formula; method; remark; result
β-Al₀.₂₅In₀.₅Ga₁.₂₅O₃/β-AlIn₀.₂₅Ga₀.₇₅O₃ heterojunction, pseudomorphic on β-Al₀.₂₅In₀.₅Ga₁.₂₅O₃(001); an ML model of a dielectric-dependent hybrid with spin–orbit coupling; this method failed a lab check; conduction band offset ΔE_c (positive if lower in β-Al₀.₂₅In₀.₅Ga₁.₂₅O₃) 0.58 eV
La0.5Y0.5ScO3/YGaO3 on K0.5Ag0.5NbO3(001); an ML model of a dielectric-dependent hybrid with spin–orbit coupling; this method failed a lab check; conduction band offset ΔE_c (positive if lower in La₀.₅Y₀.₅ScO₃) -0.69 eV
La₀.₅Bi₀.₅Al₀.₇₅Sc₀.₂₅O₃/Ba₀.₅Ca₀.₅GeO₃ heterojunction, pseudomorphic on SrTiO₃(001); an ML model of a dielectric-dependent hybrid with spin–orbit coupling; this method failed a lab check; conduction band offset ΔE_c (positive if lower in La₀.₅Bi₀.₅Al₀.₇₅Sc₀.₂₅O₃) -2.65 eV
β-Ga₂O₃/β-Al₁.₂₅Ga₀.₇₅O₃ heterojunction, pseudomorphic on β-In₀.₂₅Ga₁.₇₅O₃(2̄01); an ML model of a dielectric-dependent hybrid with spin–orbit coupling; this method failed a lab check; conduction band offset ΔE_c (positive if lower in β-Ga₂O₃) 1.00 eV